Properties predicted by machine learning for materials that may not exist (not first-principles results).

TaOBrCl2 in C2/m, No. 12; ML-DFT-HSE06; estimated band-gap energy 3.75 eV
Pt3RhP2 in P-4m2, No. 115, (1 1 3) face; ML-DFT-r2SCAN; electron work function 5.16 eV
TiCoCu4O6 in C2, No. 5; ML-r²SCAN+U; effective mass of electrons 3.0 m0
NbAmO4 in Cmmm; ML-DFT-r2SCAN; bulk elastic modulus 179 GPa